Estimates, from a fitted model

For each compound: ML-estimated thermal conductivity λ [W m⁻¹ K⁻¹]; ML-estimated polycrystalline bulk modulus [GPa]
NbSe0.13Cu3S3.87, 3.67 43.3
SrPtSe3, 1.20 45.2
Cu3Pb2Se2, 3.33 48.0
AlTe (aluminum monotelluride), 7.9 27.9
Co2P1.9As0.1O7, 3.57 104
Lu2Au2Er2Si6O21, 4.29 130
NbAg3Se0.1S3.9, 0.88 26.4
InCs3As2, 0.63 15.3
Cu3S2.76NbO1.24, 2.41 47.4
LuLiS2, 3.52 54
LiTlS, 1.03 20.8
K2ZnGeSe4, 0.99 22.8
SnAg2CdSe4, 0.80 45.4
YRbCl4, 1.11 18.4
CdZrN2, 7.3 170
In2Si2S7, 1.60 32.7
ZnLaCsSe3, 0.80 22.4
BaBrCl3, 0.59 19.7
Fe5La3O12, 4.32 140
MgCl4, 1.90 13.8
NbB1.9Sb0.1, 59 265
R-3m Au7Ga2Rb4, 14.6 33.8
BeSiAs2, 63 87
PdCsCl4, 1.04 12.0